Neural-network predictions for real and hypothetical materials:

MgCdSi2P4 (I-4, No. 82), copper atom occupying a magnesium lattice site; ML-HSE (remark: further charges may be stable); acceptor ionization energy (0/−): 0.55 eV
(0 0 1) Y6AsO4 surface (Cmcm, No. 63); ML-r²SCAN; surface energy per unit area: 1.09 J/m2
C13H11ClF3NO2 (P-1, No. 2); ML-r2SCAN+rVV10; estimated electronic band gap: 3.25 eV
Al, dilute Ni impurity; ML-r²SCAN; impurity solution energy relative to its pure element: -0.92 eV
Ag2CdSiTe3Se (Cm, No. 8); ML-HSE06+D3; estimated electronic band gap: 1.21 eV
melt-quenched amorphous In0.57Sn0.31Al0.12O1.66; ML-r2SCAN+rVV10 (remark: a learned potential made the glass); formation energy: -1.93 eV/atom
Fe42Tc6Si11 (Pm, No. 6); ML-r²SCAN; estimated electronic band gap: 0.00 eV
MnAu3Sn4 (P-3m1); ML-r²SCAN; shear modulus: 24.5 GPa
La6CuRu2 (Fmmm, No. 69); ML-r²SCAN; estimated electronic band gap: 0.00 eV
ZrTi3C4 (R-3m), (01-15) surface; ML-r²SCAN; WF: 3.99 eV
SrNiGe2O6 (P2_1/c, No. 14); ML-r2SCAN+U; formation energy: -2.13 eV/atom
Ac2MoO6 (Pnma, No. 62); ML-r²SCAN; electron effective mass m*: 3.4 m_0